tetragonal Nb5Se4 [I4/m, No. 87], neutral Nb vacancy defect, Nb-rich regime by ML-r2SCAN → formation energy without structural relaxation 0.86 eV
monoclinic As4Cr [C2/c, No. 15], neutral As vacancy defect, As-rich regime by ML-r2SCAN → formation energy without structural relaxation 1.83 eV
tetragonal GeO2 [P41212, No. 92], neutral O vacancy defect, O-rich regime by ML-r2SCAN → formation energy without structural relaxation 4.05 eV
La2Ga5 [P4/mbm], neutral La vacancy, La-rich by ML-r2SCAN → formation energy without structural relaxation 3.83 eV
orthorhombic CTi3Zn [Cmcm, No. 63], neutral C vacancy defect, C-rich regime by ML-r2SCAN → formation energy without structural relaxation 3.45 eV
cubic B7Li2Mg3SnTa2 [Pm-3m, No. 221], neutral Mg vacancy defect, Mg-rich regime by ML-r2SCAN → formation energy without structural relaxation 1.49 eV
hexagonal MoOs3S8 [P-6m2, No. 187], neutral Mo vacancy defect, Mo-rich regime by ML-r2SCAN+rVV10 → formation energy without structural relaxation 6.9 eV
orthorhombic CoSiZr [Pnma, No. 62], neutral Si vacancy defect, Si-rich regime by ML-r2SCAN → formation energy without structural relaxation 4.38 eV
cubic B3Bi3O11 [Pn-3, No. 201], neutral O vacancy defect, O-rich regime by ML-r2SCAN → formation energy without structural relaxation 1.52 eV
Gd2O7Pb2 pyrochlore, neutral Gd vacancy defect, Gd-rich regime by ML-r2SCAN → formation energy without structural relaxation 15.2 eV
tetragonal Ba3O6Y2 [I4/mmm, No. 139], neutral O vacancy defect, O-rich regime by ML-r2SCAN → formation energy without structural relaxation 6.6 eV
Sr2Pt3AgSi4 [P-4m2], neutral Pt vacancy, Pt-rich by ML-r2SCAN → formation energy without structural relaxation 2.52 eV